Predictions of a model fitted to DFT for possibly hypothetical materials

ML-r²SCAN run on MgRh4Ag in F-43m finished: G = 73 GPa
ML-r²SCAN run on Zn21.5Si17Hf2O59.5 glass (remark: a learned potential made the glass) finished: static k value = 8.6